Surrogate-model predictions

formula & symmetry & case & functional & result \\
\hline
BN & F-43m & Y migration by the interstitial mechanism, zinc-blende, charge +3 & ML-estimated r2SCAN & energy barrier for diffusion (excluding formation) 2.53 eV \\
SiGe, ordered as zinc blende (the real alloy is random) & - & interstitially diffusing B in the 0 charge state & ML-estimated HSE06 & diffusion barrier 0.82 eV \\
ZrSiO4 & I41/amd & +1 state of Pt on interstitial sites, zircon-type & estimated HSE06 & hopping barrier for long-range diffusion 0.65 eV \\
Al2O3 & C2/m & interstitial Se diffusion, θ-phase, charge -2 & estimated r2SCAN & migration barrier 1.23 eV \\